AlxIn1−xSb (x = 0.0625)/InAs heterostructure, pseudomorphic on GaSb(001) by ML-HSE06 with spin–orbit coupling (remark: this method failed a lab check) => E_v(first layer) - E_v(second layer) 0.86 eV
amorphous Mg0.63Al0.37O0.71N0.32 by ML-r2SCAN+rVV10 (remark: a learned potential made the glass) => density (d) 2.93 g/cm³
SrxCa1−xZrO3 (x = 0.5)/SrSnO3 heterostructure, pseudomorphic on Ba0.5Pb0.5Sn0.5Ti0.5O3(001) by an ML model of a dielectric-dependent hybrid with spin–orbit coupling (remark: this method failed a lab check) => E_v(first layer) - E_v(second layer) 0.18 eV
hexagonal CCl14F2Mo7O15 (P6_3mc) by ML-HSE06 => electronic part of the relative permittivity (ε_el) 3.13